A fitted model's guesses for materials that may not exist (not calculations)

Task: estimate the ML-r²SCAN result for the (201) facet of ZrO₂ (zirconia) (P4₂/nmc, tetragonal).
Answer: predicted gap at face 4.3 eV

Q: What does ML-r2SCAN+rVV10 give for the (01-11) surface of Tl2SnAs2Se6 (P-3)?
A: The predicted gap at face is 0.5 eV.

Task: estimate the ML-r2SCAN+rVV10 result for the ZnCaTeSe(112̄0) surface (R3m, rhombohedral).
Answer: predicted gap at face 2.1 eV

Task: estimate the ML-r2SCAN+rVV10 result for the NiBeLa₄Ba₂S₈O₂(001) surface (C2/c, monoclinic).
Answer: predicted gap at face 1.3 eV

Q: What does ML-r2SCAN+U give for the Hf₃Ba₂O₁₀(100) surface (C2/m, monoclinic)?
A: The predicted gap at face is 3.1 eV.

Task: estimate the ML-r2SCAN+rVV10 result for the ZrLi₂P₂(0001) surface (P3̄m1, trigonal).
Answer: predicted gap at face 0.4 eV

Q: What does ML-r2SCAN+U give for the Fe₄Gd₉Nd₃O₂₄(100) surface (P1̄, triclinic) (remark: 4f levels left out)?
A: The predicted gap at face is 2.1 eV.

Q: What does ML-r²SCAN give for the (100) surface of Cu3GeP7 (P21/m)?
A: The predicted gap at face is 0.3 eV.

Q: What does ML-r²SCAN give for the Ca₂CuB₂O₆(001) surface (P2₁/c, monoclinic)?
A: The predicted gap at face is 1.1 eV.

Task: estimate the ML-r²SCAN result for the (111) surface of Ag2MoO4 (Fd-3m).
Answer: predicted gap at face 1.9 eV

Q: What does ML-r²SCAN give for the (0001) facet of Sr₃ZnTa₂O₉ (strontium zinc tantalate) (P3̄m1, trigonal)?
A: The predicted gap at face is 3.1 eV.

Task: estimate the ML-r²SCAN result for the SrGeP₂O₈(101) surface (C2/m, monoclinic).
Answer: predicted gap at face 4.5 eV

Task: estimate the ML-r²SCAN result for the NbMnP₂O₆(010) surface (P1, triclinic).
Answer: predicted gap at face 1.0 eV

Q: What does ML-r²SCAN give for the AlGeCN(112̄0) surface (P3m1, trigonal)?
A: The predicted gap at face is 1.9 eV.

Q: What does ML-r²SCAN give for the (103) surface of Y2Te3 (Fddd)?
A: The predicted gap at face is 0.8 eV.

Task: estimate the ML-r²SCAN result for the AuBaSF(010) surface (Cmme, orthorhombic).
Answer: predicted gap at face 1.7 eV

Task: estimate the ML-r²SCAN result for the IrHgF₆(112̄0) surface (R3̄, rhombohedral).
Answer: predicted gap at face 0.3 eV

Task: estimate the ML-r²SCAN result for the (01-1) surface of Mg4O7 (P-1).
Answer: predicted gap at face 3.3 eV

Q: What does ML-r²SCAN give for the CdZnSe₂(112) surface (P4̄m2, tetragonal)?
A: The predicted gap at face is 1.3 eV.

Task: estimate the ML-r2SCAN+rVV10 result for the Ge₈H₂₄Cl₄N₂Pb(100) surface (Cmc2₁, orthorhombic).
Answer: predicted gap at face 3.8 eV

Q: What does ML-r2SCAN+rVV10 give for the Fe₂BaSe₃(010) surface (Pmc2₁, orthorhombic)?
A: The predicted gap at face is 0.4 eV.

Task: estimate the ML-r²SCAN result for the (0001) facet of Nd₂O₂Se (neodymium oxyselenide) (P3̄m1, trigonal) (remark: 4f levels left out).
Answer: predicted gap at face 2.5 eV

Task: estimate the ML-r²SCAN result for the MnSn₂CaS₅(211) surface (I4/mcm, tetragonal).
Answer: predicted gap at face 0.8 eV

Task: estimate the ML-r2SCAN+rVV10 result for the (10-14) surface of RbTbS2 (R-3m) (remark: 4f levels left out).
Answer: predicted gap at face 2.5 eV